# Properties predicted by machine learning for real and hypothetical materials (not calculations)

Compound	Space group	System	Functional	Result
BeZn3Cu8Sn4S16	P-4	temperature: 300	ML-r2SCAN meta-GGA	mean κ_lat at 300 K with no phonon–isotope scattering (r2SCAN phonon BTE) 6 W/m-K
Pb6O5F	P6_3cm	T = 300 K	ML-r2SCAN meta-GGA	kL (no isotope scattering) 1.2 W/m-K
YSbSe3	Cmc2_1	T = 300 K	ML-r2SCAN meta-GGA	kL (no isotope scattering) 2.4 W/m-K
FeAsSe	P2_1	temperature: 300	ML-r2SCAN+rVV10	mean κ_lat at 300 K with no phonon–isotope scattering (r2SCAN phonon BTE) 24 W/m-K
Ba6NiPbF16	Cm	at 300 K	ML-r2SCAN meta-GGA	kL (no isotope scattering) 0.9 W/m-K
SrHoCuS3	Cmcm	at 300 K	ML-r2SCAN meta-GGA	kL (no isotope scattering) 2.3 W/m-K
TaV2SbO8	P2/c	T = 300 K	ML-r2SCAN+U	kL (no isotope scattering) 9 W/m-K
Co3O4	C2/m	T = 300 K	ML-r2SCAN+U	kL (no isotope scattering) 49 W/m-K
Na2BaThF8	C2	T = 300 K	ML-r2SCAN meta-GGA	kL (no isotope scattering) 1.2 W/m-K
AgSnVO5	C2/c	-	ML-r2SCAN meta-GGA	mean κ_lat at 300 K with no phonon–isotope scattering (r2SCAN phonon BTE) 1.4 W/m-K
Ba3GeF10	Cmcm	T = 300 K	ML-r2SCAN meta-GGA	kL (no isotope scattering) 0.8 W/m-K
LiGd3AlH3O8	Pm	temperature: 300	ML-r2SCAN+D4	mean κ_lat at 300 K with no phonon–isotope scattering (r2SCAN phonon BTE) 4 W/m-K
ZnN4H8Te	P2_1	T = 300 K	ML-r2SCAN+rVV10	kL (no isotope scattering) 2.2 W/m-K
Sr2MgTe3	P-3m1	T = 300 K	ML-r2SCAN+rVV10	kL (no isotope scattering) 2.3 W/m-K
Cu4FeSn2S7	C2	at 300 K	ML-r2SCAN meta-GGA	kL (no isotope scattering) 7 W/m-K
Sr10As2Se7	C2/m	-	ML-r2SCAN+rVV10	mean κ_lat at 300 K with no phonon–isotope scattering (r2SCAN phonon BTE) 3 W/m-K